Approximate values from a learned model for known or invented materials.

With ML-r2SCAN + SOC, we obtain for Ba6GeBi2As2 (Cm) a spin-splitting strength α in the conduction band of 0.2842 eV Å.

With ML-r2SCAN + SOC, we obtain for C14H9Cl3P2 (P-1) a spin-splitting strength α in the conduction band of 0.0000 eV Å.

Calculations on Pb2HgO2Br2 (C2/m) with ML-r2SCAN + SOC yield a spin-splitting strength α in the conduction band of 0.0000 eV Å.

With ML-r2SCAN + SOC, we obtain for Rb2K2OBr2 (I4/mmm) a spin-splitting strength α in the conduction band of 0.0000 eV Å.

Calculations on Ba7Sr3Bi7B9S34 (P21/m) with ML-r2SCAN + SOC yield a spin-splitting strength α in the conduction band of 0.0000 eV Å.

With ML-r2SCAN + SOC, we obtain for LaH2Cl3 (Cmcm) a spin-splitting strength α in the conduction band of 0.0000 eV Å.

With ML-r2SCAN + SOC, we obtain for elpasolite Cs2LiYBr6 a spin-splitting strength α in the conduction band of 0.0000 eV Å.

With ML-r2SCAN + SOC, we obtain for SrAl2Se3O6 (Amm2) a spin-splitting strength α in the conduction band of 0.0857 eV Å.

With ML-r2SCAN + SOC, we obtain for Ca2LaGaSe5 (Cmc21) a spin-splitting strength α in the conduction band of 0.1568 eV Å.

Calculations on Si16C17 (P31m) with ML-r2SCAN + SOC yield a spin-splitting strength α in the conduction band of 0.0097 eV Å.

Calculations on Pb2CaBr6 (P-62c) with ML-r2SCAN + SOC yield a spin-splitting strength α in the conduction band of 0.0769 eV Å.

Calculations on Y3UO6Cl3 (P63/m) with ML-r2SCAN + SOC yield a spin-splitting strength α in the conduction band of 0.0000 eV Å.

Calculations on RbIrCl4 (C2/m) with ML-r2SCAN + SOC yield a spin-splitting strength α in the conduction band of 0.0000 eV Å.

Calculations on Ge3IBr2F3 (Pna21) with ML-r2SCAN + SOC yield a spin-splitting strength α in the conduction band of 0.1863 eV Å.

With ML-r2SCAN + SOC, we obtain for C18H28F6O6Be (P-1) a spin-splitting strength α in the conduction band of 0.0000 eV Å.

Calculations on LaAgW2O8 (P-1) with ML-r2SCAN + SOC yield a spin-splitting strength α in the conduction band of 0.0000 eV Å.

Calculations on Si24H12I4N2 (P-1) with ML-r2SCAN + SOC yield a spin-splitting strength α in the conduction band of 0.0000 eV Å.

With ML-r2SCAN + SOC, we obtain for HfGeS4 (Cmc21) a spin-splitting strength α in the conduction band of 0.0975 eV Å.

With ML-r2SCAN + SOC, we obtain for Cs2Sn(NH2)6 (P-3) a spin-splitting strength α in the conduction band of 0.0000 eV Å.

With ML-r2SCAN + SOC, we obtain for Gd2CdSe4 (Fd-3m) a spin-splitting strength α in the conduction band of 0.0000 eV Å.

Calculations on K3Cs3PbBr8 (R-3m) with ML-r2SCAN + SOC yield a spin-splitting strength α in the conduction band of 0.0000 eV Å.

With ML-r2SCAN + SOC, we obtain for C15H11SnIrO3 (P-1) a spin-splitting strength α in the conduction band of 0.0000 eV Å.

With ML-r2SCAN + SOC, we obtain for GaI (C2/m) a spin-splitting strength α in the conduction band of 0.0000 eV Å.

Calculations on Rb3ReO4 (I-42m) with ML-r2SCAN + SOC yield a spin-splitting strength α in the conduction band of 0.2165 eV Å.